{"formula": "amorphous Nb42Si31Mo27 oxide", "xc": "ML-r²SCAN", "remark": "a learned potential made the glass", "low-frequency dielectric constant": 11.7}
{"formula": "amorphous tungsten phosphorus aluminum oxide (P/(W+P+Al) = 0.35, Al/(W+P+Al) = 0.13)", "xc": "ML-r²SCAN", "remark": "a learned potential made the glass", "low-frequency dielectric constant": 7.17}
{"formula": "amorphous zirconium hafnium titanium oxide (Zr0.67Hf0.27Ti0.06O2)", "xc": "ML-r²SCAN", "remark": "a learned potential made the glass", "low-frequency dielectric constant": 22.8}
{"formula": "amorphous tin gallium tungsten zinc oxide (Ga/(Sn+Ga+W+Zn) = 0.28, W/(Sn+Ga+W+Zn) = 0.23, Zn/(Sn+Ga+W+Zn) = 0.17)", "xc": "ML-r²SCAN", "remark": "a learned potential made the glass", "low-frequency dielectric constant": 12.8}
{"formula": "amorphous boron silicon hafnium oxide (Si/(B+Si+Hf) = 0.36, Hf/(B+Si+Hf) = 0.23)", "xc": "ML-r²SCAN", "remark": "a learned potential made the glass", "low-frequency dielectric constant": 5.95}
{"formula": "amorphous Ge47Sb11Si11S31", "xc": "ML-r²SCAN", "remark": "a learned potential made the glass", "low-frequency dielectric constant": 18.2}
{"formula": "amorphous Sn35Ge10Se55", "xc": "ML-r²SCAN", "remark": "a learned potential made the glass", "low-frequency dielectric constant": 26.7}
{"formula": "a-Sb–Se–S (32 at.% Sb, 44 at.% Se and 24 at.% S)", "xc": "ML-r²SCAN", "remark": "a learned potential made the glass", "low-frequency dielectric constant": 22.5}
{"formula": "amorphous Cr78Hf17Ge5 oxide", "xc": "ML-r²SCAN", "remark": "a learned potential made the glass", "low-frequency dielectric constant": 11.2}
{"formula": "amorphous aluminum zinc silicon oxide (Zn/(Al+Zn+Si) = 0.3, Si/(Al+Zn+Si) = 0.19)", "xc": "ML-r²SCAN", "remark": "a learned potential made the glass", "low-frequency dielectric constant": 8.5}
{"formula": "amorphous phosphorus strontium oxide (Sr/(P+Sr) = 0.42)", "xc": "ML-r²SCAN", "remark": "a learned potential made the glass", "low-frequency dielectric constant": 8.0}
{"formula": "a-WTiON (27.5 at.% W, 0.85 at.% Ti, 46.57 at.% O and 25.08 at.% N)", "xc": "ML-r²SCAN", "remark": "a learned potential made the glass", "low-frequency dielectric constant": 16.6}